# Surrogate-model predictions for known or invented materials

Crystal	Space group	Case	Theory	Result
film of CrB(010) on ZnGeN<sub>2</sub>(100)	-	-	ML-r2SCAN+rVV10	potential step due to the interface dipole -0.4 eV
In2B8Ir3Pd6Rh9	P4/mmm	-	ML-DFT (r2SCAN)	ρ<sub>calc</sub> 12 g cm⁻³
RuC<sub>2</sub>O<sub>4</sub>	P2<sub>1</sub>/c	evaluated at temperature T = 300 K	ML-r2SCAN+U	median lifetime of heat-carrying phonons 12 ps
V<sub>2</sub>PdO<sub>6</sub>	P-31m	evaluated at temperature T = 300 K	ML-r2SCAN+U+rVV10	median lifetime of heat-carrying phonons 6 ps